Estimates, from a fitted model

# ML-estimated electronic dielectric constant
Ca3Bi0.67Pb0.33N = 11.1
Pr3AlBr12 = 3.74
Nd₂IrCaO₆ = 6.0
CeCd₆As₅ = 16.6
PbZr₀.₇₈Ti₀.₂₂O₃ = 5.6
La₂NbPO₈ = 3.82
CdGa₂SnSb₄ = 15.6
AuI₂ (Fm3̄m) = 9.8
Cs₂SiTe₃ (Cc) = 4.61
Br₄Mo = 5.6
Tb₅ScS₉ = 7.1
Li₂AuF₅ = 2.50
Cu₂Br₂O = 5.1
O₆Ti₂W = 7.9
TlCoF₃ = 3.08
F = 2.24
Tl₄Ge₆TeSe₉ = 11.0
Mg₀.₉₈Co₀.₀₂O = 2.95
In₀.₄₁Al₀.₅₉N = 4.88
Zn₂Ge = 17.8
LiMnC₄O₈ = 2.69
Sr₃PN = 7.3
HgN₂O₆ = 2.99
ScBr₃ = 3.78
CaEuMg₄Sb₄ = 9.6
Al₂MnB₂O₇ = 2.45
Ti₀.₀₅Ge₀.₉₅F₄ = 1.81
In₂PtS₄ = 7.6
ZnGa₀.₄Al₁.₆Se₄ = 5.8
CoI₃ = 6.2
MnAl2Te4 = 7.0
Li₃.₆Ag₂.₄Ge₂O₇ = 3.27